Estimates from a network trained on simulations for real and hypothetical materials (not first-principles results)

At the ML-HSE06 hybrid DFT level, copper monotelluride (CuTe) [R3m] shows an estimated band gap of 0.00 eV.
According to ML-HSE06 hybrid DFT, V2YLaO8 [I-4] has an electronic permittivity of 4.23.
At the ML-r2SCAN meta-GGA level, Co4V4Lu2NdSi4 [P3m1] shows a bulk modulus of 135 GPa.
At the ML-r2SCAN with HSE06 band edges level, the VB/GaAs (110) interface (remark: this method failed a lab check) shows an electron barrier of 0.48 eV.
At the ML-r2SCAN meta-GGA level, a neutral vacant titanium site (Va_Ti) in Ti10Se3S9 [P-6] (Ti-rich) shows a formation energy of 1.29 eV.
At the ML-r2SCAN meta-GGA level, a-Co–Ta–Fe–Y (53 at.% Co, 26 at.% Ta, 14 at.% Fe and 7 at.% Y) (remark: a learned potential made the glass) shows a density of 10.97 g/cm³.
According to ML-r2SCAN meta-GGA, the (001) surface plane of Cu4KSe3 [P4/mmm] has a surface energy of 0.31 J/m².
At the ML-r2SCAN+rVV10 with HSE06 band edges level, Li3PO4 (010) with a Cu (001) overlayer shows an electron barrier of 4.13 eV.
According to ML-r2SCAN meta-GGA, BaGeSi3O9 [Ama2] has an electronic permittivity of 2.76.
According to ML-r2SCAN+rVV10, YSm12Te15C4 [C2/m] has a formation energy of -1.46 eV per atom.
At the ML-r2SCAN meta-GGA level, the TaRu/ZnO (0001) interface shows an interface energy of -1.22 J/m².
At the ML model of the study of adsorption in HSE06+D4 (starting from r2SCAN's structures) level, the (130) surface plane of BeBa2P2 [Cmc2_1] shows an adsorption energy of S by HSE06+D4 of -1.66 eV.
According to ML-HSE06+SOC, the Al0.125Ga0.875As0.4375P0.5625–In0.0625Al0.4375Ga0.5Sb heterointerface, strained to InP (001) (remark: this method failed a lab check) has a hole barrier from the first layer into the second of -0.69 eV.
At the ML-r2SCAN+U level, Ti2Fe5Tl4O12 [P2_1] shows a formation energy of -1.79 eV per atom.
According to ML-r2SCAN+rVV10 with HSE06 band edges, the BaSiF6 (11-20)/monoclinic HfZrO4 (10-2) [ferroelectric hafnia (210)] heterojunction has a valence offset (film less substrate) of -3.12 eV.
At the ML-r2SCAN+U level, TiHf7Ga4Fe4Ca12Si4O48 [P1] shows a formation energy of -3.18 eV per atom.
At the ML-r2SCAN meta-GGA level, the (001) surface of PrPtZn [Pnma] shows a surface energy of 1.23 J/m².
At the ML-r2SCAN+rVV10 level, P-3m1 SrMg2Bi2(0001) on P-3m1 La2O3(01-11) (remark: this method failed a lab check) shows a work of separation of 0.98 J/m².
According to ML-r2SCAN meta-GGA, the (10-10) surface plane of LiKO2 [P6_3/mmc] (from the bulk band edges) has an ionization potential of 2.70 eV.
At the ML-r2SCAN and r2SCAN+rVV10 level, Y3AlSe6 [I4/mmm] shows an electronic permittivity of 6.79.
At the ML-GW (G0W0@r2SCAN) level, NbHo4CsTe2S10 [Pmn2_1] (remark: 4f levels left out) shows an estimated band gap of 1.97 eV.
At the ML-r2SCAN meta-GGA level, a single titanium impurity atom in phosphorus (P) [Fm-3m] shows a heat of solution from its element of -1.74 eV.
According to ML-r2SCAN meta-GGA, AgLuSe2 [P2_12_12_1] has an electronic permittivity by r2SCAN of 7.77.
According to ML-r2SCAN+rVV10 with HSE06 band edges, P-3m1 HfSe2(0001) on R-3m RbHoO2(10-14), fit 2 (remark: 4f levels left out) has a valence offset (film less substrate) of 0.03 eV.